Estimates, from a fitted model

Columns: ML-estimated θ_D [K]; ML-estimated formation enthalpy [eV atom⁻¹]; ML-estimated volume per atom [Å³/atom]; ML-estimated shear modulus [gigapascals]; ML-estimated thermal conductivity [W/m·K]
Au0.05Ag0.95Te6Mo6 (C2/m, No. 12) | 170 -0.23 24.8 16.2 1.99
Pt2GaNb (Fm-3m, No. 225) | 170 -0.63 15.48 40.5 8.9
Mo3Mn2C | 420 -0.11 12.64 106 14.1
Bi3.68Pr0.32O7 | 250 -1.34 15.64 34.2 1.16
Cs9Sb5Ca3 | 120 -0.72 46.2 6.4 0.55
Nb3BiPt3 | 230 -0.51 17.89 59 4.11
Ga2LiSe5Yb | 210 -1.23 23.8 18.7 1.68
CaMgAg | 250 -0.25 25.2 17.3 62
AuNi2Yb | 240 -0.41 15.48 45.9 22.9
CuMn2Ba2P2Se2 | 260 -1.15 23.2 33.5 1.65
Ir3Mo2Pr | 270 -0.38 17.05 83 12.0
HfSeO (C2/m, No. 12) | 270 -2.67 17.88 48.2 4.26
Zr2Fe0.33Pd0.67 | 220 -0.41 19.71 28.6 8.0
LaNi2P1.59Ge0.41 | 400 -0.97 15.84 66 12.7
Ti2TlS2 | 280 -1.20 18.50 39.5 4.21
ErNiGe | 310 -0.83 17.21 60 14.2
indium oxide iodide | 180 -1.29 24.8 17.7 2.81
Zr0.3Ru0.7 | 320 -0.35 15.97 66 10.1
Pd2Zr3Si6 | 470 -0.81 15.98 90 14.1
Tb2Mo4N3C3 | 490 -0.64 11.92 119 17.0
NbLa2F11 | 310 -3.90 14.29 26.0 1.47
Ni4Ga4Ca3 (I-43m, No. 217) | 310 -0.50 18.28 35.9 11.6
MnGe2 | 390 -0.07 15.04 60 10.6
Na6OF4 (R-3c, No. 167) | 460 -2.57 13.11 29.4 3.92